Al0.25Ga0.75Sb/In0.625Ga0.375As0.375P0.625 on InP(001)
functional: ML-HSE06+SOC
remark: this method failed a lab check
valence-band offset (Al0.25Ga0.75Sb minus In0.625Ga0.375As0.375P0.625): 0.9 eV

AlxGa1−xAs (x = 0.6875)/AlAs1−xPx (x = 0.9375) heterojunction, pseudomorphic on MgS(001)
functional: ML-HSE06+SOC
remark: this method failed a lab check
valence-band offset (Al0.6875Ga0.3125As minus AlAs0.0625P0.9375): 0.6 eV

InxGa1−xP (x = 0.5)/In0.4375Ga0.5625As0.9375P0.0625 heterojunction, pseudomorphic on GaAs(001)
functional: ML-HSE06+SOC
remark: this method failed a lab check
valence-band offset (In0.5Ga0.5P minus In0.4375Ga0.5625As0.9375P0.0625): -0.6 eV

AlxGa1−xSb (x = 0.1875)/In0.0625Al0.9375As0.5625Sb0.4375 heterojunction, pseudomorphic on Al0.1875Ga0.8125Sb(001)
functional: ML-HSE06+SOC
remark: this method failed a lab check
valence-band offset (Al0.1875Ga0.8125Sb minus In0.0625Al0.9375As0.5625Sb0.4375): 0.5 eV

Al0.5625Ga0.4375As0.375Sb0.625/HgxMg1−xSe (x = 0.125) heterojunction, pseudomorphic on ZnTe(001)
functional: ML-HSE06+SOC
remark: this method failed a lab check
valence-band offset (Al0.5625Ga0.4375As0.375Sb0.625 minus Hg0.125Mg0.875Se): 1.7 eV

AlP/Al0.5Ga0.5As0.0625P0.9375 heterojunction, pseudomorphic on GaAs(001)
functional: ML-HSE06+SOC
remark: this method failed a lab check
valence-band offset (AlP minus Al0.5Ga0.5As0.0625P0.9375): -0.3 eV

ZnxCd1−xTe (x = 0.1875)/CdTe heterojunction, pseudomorphic on MgTe(001)
functional: ML-HSE06+SOC
remark: this method failed a lab check
valence-band offset (Zn0.1875Cd0.8125Te minus CdTe): 0.0 eV

In0.875Al0.125As0.5P0.5/GaAs0.8125Sb0.1875 on InP(001)
functional: ML-HSE06+SOC
remark: this method failed a lab check
valence-band offset (In0.875Al0.125As0.5P0.5 minus GaAs0.8125Sb0.1875): -0.5 eV

InP/In0.375Al0.1875Ga0.4375As heterojunction, pseudomorphic on GaAs(001)
functional: ML-HSE06+SOC
remark: this method failed a lab check
valence-band offset (InP minus In0.375Al0.1875Ga0.4375As): -0.3 eV

In0.125Ga0.875As0.1875Sb0.8125/In0.8125Ga0.1875As0.625P0.375 heterojunction, pseudomorphic on InAs(110)
functional: ML-HSE06+SOC
remark: this method failed a lab check
valence-band offset (In0.125Ga0.875As0.1875Sb0.8125 minus In0.8125Ga0.1875As0.625P0.375): 0.6 eV

In0.4375Ga0.5625As0.875P0.125/Al0.25Ga0.75As0.625Sb0.375 heterojunction, pseudomorphic on ZnSe(110)
functional: ML-HSE06+SOC
remark: this method failed a lab check
valence-band offset (In0.4375Ga0.5625As0.875P0.125 minus Al0.25Ga0.75As0.625Sb0.375): -0.3 eV

ZnTe/In0.5625Al0.4375As0.8125Sb0.1875 heterojunction, pseudomorphic on In0.625Al0.375As(001)
functional: ML-HSE06+SOC
remark: this method failed a lab check
valence-band offset (ZnTe minus In0.5625Al0.4375As0.8125Sb0.1875): 0.0 eV

Al0.0625Ga0.9375As0.375P0.625/AlAs1−xSbx (x = 0.1875) heterojunction, pseudomorphic on MgS0.75Te0.25(001)
functional: ML-HSE06+SOC
remark: this method failed a lab check
valence-band offset (Al0.0625Ga0.9375As0.375P0.625 minus AlAs0.8125Sb0.1875): 0.2 eV

AlxGa1−xP (x = 0.125)/MgS1−xSex (x = 0.4375) heterojunction, pseudomorphic on GaP(001)
functional: ML-HSE06+SOC
remark: this method failed a lab check
valence-band offset (Al0.125Ga0.875P minus MgS0.5625Se0.4375): 1.4 eV

ZnSe/CdS1−xSex (x = 0.8125) heterojunction, pseudomorphic on ZnSe0.9375Te0.0625(110)
functional: ML-HSE06+SOC
remark: this method failed a lab check
valence-band offset (ZnSe minus CdS0.1875Se0.8125): -0.2 eV

In0.125Al0.375Ga0.5As/In0.875Al0.125As0.1875P0.8125 on InP(001)
functional: ML-HSE06+SOC
remark: this method failed a lab check
valence-band offset (In0.125Al0.375Ga0.5As minus In0.875Al0.125As0.1875P0.8125): 0.3 eV

In0.8125Al0.0625Ga0.125Sb/InSb heterojunction, pseudomorphic on InP0.3125Sb0.6875(001)
functional: ML-HSE06+SOC
remark: this method failed a lab check
valence-band offset (In0.8125Al0.0625Ga0.125Sb minus InSb): -0.1 eV

InxAl1−xP (x = 0.125)/GaAs1−xPx (x = 0.625) heterojunction, pseudomorphic on GaAs(001)
functional: ML-HSE06+SOC
remark: this method failed a lab check
valence-band offset (In0.125Al0.875P minus GaAs0.375P0.625): -0.7 eV

Zn0.125Mg0.875S0.6875Se0.3125/In0.875Ga0.125As0.25P0.75 heterojunction, pseudomorphic on In0.5Ga0.5As(001)
functional: ML-HSE06+SOC
remark: this method failed a lab check
valence-band offset (Zn0.125Mg0.875S0.6875Se0.3125 minus In0.875Ga0.125As0.25P0.75): -1.6 eV

GaSb/Al0.25Ga0.75As0.125Sb0.875 heterojunction, pseudomorphic on AlSb(001)
functional: ML-HSE06+SOC
remark: this method failed a lab check
valence-band offset (GaSb minus Al0.25Ga0.75As0.125Sb0.875): 0.1 eV

Cd0.5Mg0.5S0.625Te0.375/GaSb heterojunction, pseudomorphic on In0.6875Ga0.3125As(001)
functional: ML-HSE06+SOC
remark: this method failed a lab check
valence-band offset (Cd0.5Mg0.5S0.625Te0.375 minus GaSb): -1.5 eV

Zn0.25Cd0.5Mg0.25Te/Cd0.5625Mg0.4375Te on CdTe(001)
functional: ML-HSE06+SOC
remark: this method failed a lab check
valence-band offset (Zn0.25Cd0.5Mg0.25Te minus Cd0.5625Mg0.4375Te): 0.2 eV

Si1−xGex (x = 0.59375)/Si1−xGex (x = 0.90625) heterojunction, pseudomorphic on Si0.75Ge0.25(001)
functional: ML-HSE06+SOC
remark: this method failed a lab check
valence-band offset (Si0.40625Ge0.59375 minus Si0.09375Ge0.90625): -0.3 eV

AlAs1−xSbx (x = 0.8125)/InxGa1−xSb (x = 0.4375) heterojunction, pseudomorphic on In0.4375Ga0.5625Sb(001)
functional: ML-HSE06+SOC
remark: this method failed a lab check
valence-band offset (AlAs0.1875Sb0.8125 minus In0.4375Ga0.5625Sb): -0.4 eV

In0.5625Al0.4375As0.6875Sb0.3125/GaAs1−xSbx (x = 0.875) heterojunction, pseudomorphic on InP(001)
functional: ML-HSE06+SOC
remark: this method failed a lab check
valence-band offset (In0.5625Al0.4375As0.6875Sb0.3125 minus GaAs0.125Sb0.875): -0.5 eV

GaSb/In0.125Al0.75Ga0.125As0.625Sb0.375 heterojunction, pseudomorphic on InP(001)
functional: ML-HSE06+SOC
remark: this method failed a lab check
valence-band offset (GaSb minus In0.125Al0.75Ga0.125As0.625Sb0.375): 0.9 eV

Si1−xGex (x = 0.34375)/Si1−xGex (x = 0.6875) heterojunction, pseudomorphic on In0.25Ga0.75As(110)
functional: ML-HSE06+SOC
remark: this method failed a lab check
valence-band offset (Si0.65625Ge0.34375 minus Si0.3125Ge0.6875): -0.2 eV

Si0.75Ge0.15625Sn0.09375/Si1−xGex (x = 0.125) heterojunction, pseudomorphic on GaAs(001)
functional: ML-HSE06+SOC
remark: this method failed a lab check
valence-band offset (Si0.75Ge0.15625Sn0.09375 minus Si0.875Ge0.125): 0.1 eV

InxGa1−xAs (x = 0.5)/CdxMg1−xS (x = 0.5625) heterojunction, pseudomorphic on InP(001)
functional: ML-HSE06+SOC
remark: this method failed a lab check
valence-band offset (In0.5Ga0.5As minus Cd0.5625Mg0.4375S): 1.7 eV

InxGa1−xSb (x = 0.0625)/GaSb heterojunction, pseudomorphic on GaSb(110)
functional: ML-HSE06+SOC
remark: this method failed a lab check
valence-band offset (In0.0625Ga0.9375Sb minus GaSb): 0.0 eV

In0.4375Al0.3125Ga0.25P/Al0.875Ga0.125As0.75P0.25 heterojunction, pseudomorphic on InAs(001)
functional: ML-HSE06+SOC
remark: this method failed a lab check
valence-band offset (In0.4375Al0.3125Ga0.25P minus Al0.875Ga0.125As0.75P0.25): -0.1 eV

CdxMg1−xS (x = 0.25)/AlAs heterojunction, pseudomorphic on GaAs(001)
functional: ML-HSE06+SOC
remark: this method failed a lab check
valence-band offset (Cd0.25Mg0.75S minus AlAs): -1.8 eV